Machine-learning estimates, not calculations

We ran ML-predicted r2SCAN+rVV10 on orthorhombic copper germanide (001) on hexagonal tungsten carbide (10-11) and found that its separation work is 3.4 J/m^2. When trigonal hafnium ditelluride (0001) on cubic platinum(110) is calculated with ML-predicted r2SCAN+rVV10, the separation work is 1.6 J/m^2.